Q: What does ML-DFT (r2SCAN) give for LaBi2TePd4 (Pmmn)?
A: The formation energy from the elements is -0.6 eV per atom.

Task: estimate the ML-DFT (r2SCAN) result for MnAu7In2Sb2 (I4/mmm).
Answer: formation energy from the elements -0.1 eV per atom

Q: What does ML-DFT (r2SCAN) give for NaAgFe2Se4 (I-4)?
A: The formation energy from the elements is -0.5 eV per atom.

Q: What does ML-DFT (r2SCAN) give for Sc3Pd7Si4 (C2/m)?
A: The formation energy from the elements is -0.9 eV per atom.

Task: estimate the ML-HSE06+D3 result for NaSn8Te8O8Cl31 (P1).
Answer: formation energy from the elements -1.0 eV per atom

Q: What does ML-DFT (r2SCAN) give for ScNi7Ag21SnS17 (Cc)?
A: The formation energy from the elements is -0.3 eV per atom.

Q: What does ML-r2SCAN+U+rVV10 give for Rb3AgZn2Cl9 (P-3m1)?
A: The formation energy from the elements is -1.6 eV per atom.

Q: What does ML-r2SCAN+U give for Ca6Si2Ni4W3O23 (P-31m)?
A: The formation energy from the elements is -2.6 eV per atom.

Task: estimate the ML-DFT (r2SCAN) result for Cu4Pt (I-42m).
Answer: formation energy from the elements -0.1 eV per atom

Task: estimate the ML-r2SCAN+rVV10 result for CuH10P4O16 (P-1).
Answer: formation energy from the elements -1.7 eV per atom

Task: estimate the ML-DFT (r2SCAN) result for SrNb2O5 (P21).
Answer: formation energy from the elements -3.0 eV per atom

Q: What does ML-DFT (r2SCAN) give for ZnSi3Te2Pt9O3 (P63/mmc)?
A: The formation energy from the elements is -0.8 eV per atom.

Task: estimate the ML-DFT (r2SCAN) result for Y2FeCu (Fm-3m).
Answer: formation energy from the elements 0.0 eV per atom

Q: What does ML-DFT (r2SCAN) give for Ti5Ga4Fe6Co4Ge (Cmmm)?
A: The formation energy from the elements is -0.3 eV per atom.

Q: What does ML-DFT (r2SCAN) give for Mg6PdGa3 (P21/m)?
A: The formation energy from the elements is -0.2 eV per atom.

Q: What does ML-DFT (r2SCAN) give for Ca3YbBOs3 (P3m1)?
A: The formation energy from the elements is -0.1 eV per atom.